Ti4ZnIr3Sr2 (P-4m2, tetragonal); ML-DFT (r2SCAN); highest plasma frequency: 2.8 eV
Sc2Sn2Pt3 (C2/m, monoclinic); ML-DFT (r2SCAN); highest plasma frequency: 4.6 eV
TiTa2CaN4 (C2/m, monoclinic); ML-DFT (r2SCAN); highest plasma frequency: 4.5 eV
Pt6Ni8Al18Sc3La15 (Immm, orthorhombic); ML-DFT (r2SCAN); highest plasma frequency: 2.8 eV
scandium phosphide (Cmcm, orthorhombic); ML-DFT (r2SCAN); highest plasma frequency: 2.6 eV
Sr6PPd12Au4 (P1, triclinic); ML-DFT (r2SCAN); highest plasma frequency: 2.8 eV
Co7La3Si2 (R-3m, rhombohedral); ML-DFT (r2SCAN); highest plasma frequency: 2.2 eV
Ir5In2Zn9Ca10 (I4/mmm, tetragonal); ML-DFT (r2SCAN); highest plasma frequency: 3.1 eV
Sb8Te4O (P6122, hexagonal); ML-r2SCAN+rVV10; highest plasma frequency: 0.7 eV
Y6Si2Se3S (C2/m, monoclinic); ML-DFT (r2SCAN); highest plasma frequency: 4.1 eV
Ba6RhAuAg2 (P21/c); ML-DFT (r2SCAN); highest plasma frequency: 1.8 eV
Zr15Mn2Bi3PPd3 (P-3m1); ML-DFT (r2SCAN); highest plasma frequency: 2.7 eV
Al2Ru3Zr (P4/mmm, tetragonal); ML-DFT (r2SCAN); highest plasma frequency: 6.0 eV
CuScMg2 (P-6, hexagonal); ML-DFT (r2SCAN); highest plasma frequency: 4.3 eV
Cs3Ca6Cu6Si4Sn2 (R-3m, rhombohedral); ML-DFT (r2SCAN); highest plasma frequency: 2.7 eV
Sn4Ni3RhY2 (P-4m2, tetragonal); ML-DFT (r2SCAN); highest plasma frequency: 4.5 eV
Au5Rh6Pd9Cu60 (P4/mmm, tetragonal); ML-DFT (r2SCAN); highest plasma frequency: 5.6 eV
Ga2GeSb (I-42d, tetragonal); ML-r2SCAN+rVV10; highest plasma frequency: 4.6 eV
RhMo4Zr9 (P63/mmc, hexagonal); ML-DFT (r2SCAN); highest plasma frequency: 2.2 eV
bismuth nickelate (Pnma, orthorhombic); ML-DFT (r2SCAN); highest plasma frequency: 1.9 eV
ZnHf6Sb2 (P-62m, hexagonal); ML-DFT (r2SCAN); highest plasma frequency: 4.4 eV
Ca4SnRuO8 (P4/mmm); ML-DFT (r2SCAN); highest plasma frequency: 1.9 eV
Co7Fe2Y8Ge14B2 (P4/n, tetragonal); ML-DFT (r2SCAN); highest plasma frequency: 2.4 eV
CrZrB2 (Pnma, orthorhombic); ML-DFT (r2SCAN); highest plasma frequency: 2.0 eV
Al2Rh3Ta (P4/mmm, tetragonal); ML-DFT (r2SCAN); highest plasma frequency: 5.5 eV
TaFe4Al3 (P4/mmm); ML-DFT (r2SCAN); highest plasma frequency: 2.7 eV
Al3NbZr4 (I4/mcm, tetragonal); ML-DFT (r2SCAN); highest plasma frequency: 2.5 eV
Sc10Ge3As3 (P-62m, hexagonal); ML-DFT (r2SCAN); highest plasma frequency: 2.3 eV
CoRuZrY (P4mm, tetragonal); ML-DFT (r2SCAN); highest plasma frequency: 3.8 eV
Ti2Ga3Cu5PdRu4 (Pm); ML-DFT (r2SCAN); highest plasma frequency: 4.0 eV
Zr2Al4Zn3In3 (P3m1); ML-DFT (r2SCAN); highest plasma frequency: 4.7 eV
In2Mg2Au (P4/mbm); ML-DFT (r2SCAN); highest plasma frequency: 7.8 eV